Estimates from a network trained on simulations for known or invented materials (not first-principles results)

formula, method, remark, density [g/cm³]
amorphous 84SnO₂-16ZnO (mol%), ML-r²SCAN+rVV10, a learned potential made the glass, 6.48
amorphous Ni₈₁Zr₁₁P₈ alloy, ML-r2SCAN meta-GGA, a learned potential made the glass, 8.44
amorphous Ta74Ba26 oxynitride with 66% N, ML-r²SCAN+rVV10, a learned potential made the glass, 7.98
amorphous 70.1SiO₂-8Lu₂O₃-14.9GeO₂-6.9Al₂O₃ (mol%), ML-r²SCAN+rVV10, a learned potential made the glass, 3.41
a-La₁₇Sb₃₁As₁₆Se₃₆, ML-r²SCAN+rVV10, a learned potential made the glass, 5.67
amorphous In54Zn26Sc20 oxide, ML-r²SCAN+rVV10, a learned potential made the glass, 6.04
amorphous Al57La18Hf16Nb9 oxide, ML-r²SCAN+rVV10, a learned potential made the glass, 5.21
amorphous As35Zn28Ge20Si17 oxide, ML-r²SCAN+rVV10, a learned potential made the glass, 4.09
amorphous 49.4GeO₂-17.6Nb₂O₅-32.9ZnO (mol%), ML-r²SCAN+rVV10, a learned potential made the glass, 4.56
amorphous 60.9SiO₂-37.6HfO₂-1.5P₂O₅ (mol%), ML-r²SCAN+rVV10, a learned potential made the glass, 4.53
a-Si₃₇Sb₁₀Te₅₃, ML-r²SCAN+rVV10, a learned potential made the glass, 4.47
amorphous In54Hf28Sn18 oxide, ML-r²SCAN+rVV10, a learned potential made the glass, 7.56
amorphous 22.7Al₂O₃-44.2BaO-33.1SiO₂ (mol%), ML-r²SCAN+rVV10, a learned potential made the glass, 3.90
amorphous 35.2La₂O₃-24.8Sc₂O₃-25.6TiO₂-14.4SiO₂ (mol%), ML-r²SCAN+rVV10, a learned potential made the glass, 5.03
amorphous 71HfO₂-18SrO-11ZrO₂ (mol%), ML-r²SCAN+rVV10, a learned potential made the glass, 8.03
a-ScO₀.₇₅N₀.₅, ML-r²SCAN+rVV10, a learned potential made the glass, 3.81
amorphous Si60Ni33Mo7 oxide, ML-r²SCAN+rVV10, a learned potential made the glass, 3.08
amorphous Ge40Sb11Te44Se5, ML-r²SCAN+rVV10, a learned potential made the glass, 5.55
amorphous Zn44Ga39Mo17 oxide, ML-r²SCAN+rVV10, a learned potential made the glass, 5.43
a-Lu₄₄As₃₄Si₂₂, ML-r²SCAN+rVV10, a learned potential made the glass, 8.28
amorphous Cr₈₂Zn₉Co₉ alloy, ML-r2SCAN meta-GGA, a learned potential made the glass, 6.86
amorphous 76.4SiO₂-6.2La₂O₃-6.2Nb₂O₅-11.2TiO₂ (mol%), ML-r²SCAN+rVV10, a learned potential made the glass, 3.10
amorphous 37P₂O₅-28.1GeO₂-23.7SiO₂-11.1Al₂O₃ (mol%), ML-r²SCAN+rVV10, a learned potential made the glass, 2.72
amorphous Si51Te40Se9, ML-r²SCAN+rVV10, a learned potential made the glass, 3.90
amorphous 27.4Al₂O₃-40.8MgO-31.8SiO₂ (mol%), ML-r²SCAN+rVV10, a learned potential made the glass, 2.88
amorphous In38Ta38Sn24 oxide, ML-r²SCAN+rVV10, a learned potential made the glass, 7.34
amorphous Zr₆₁Ti₂₆Nb₁₃ alloy, ML-r2SCAN meta-GGA, a learned potential made the glass, 6.32
amorphous Fe75B13Zr12, ML-r2SCAN meta-GGA, a learned potential made the glass, 7.32
amorphous Co₆₀B₃₃W₇ alloy, ML-r2SCAN meta-GGA, a learned potential made the glass, 9.29
amorphous 86SrO-14TiO₂ (mol%), ML-r²SCAN+rVV10, a learned potential made the glass, 4.35
amorphous 70.9SiO₂-14.3B₂O₃-14.9GeO₂ (mol%), ML-r²SCAN+rVV10, a learned potential made the glass, 2.33
amorphous 68HfO₂-32BaO (mol%), ML-r²SCAN+rVV10, a learned potential made the glass, 7.75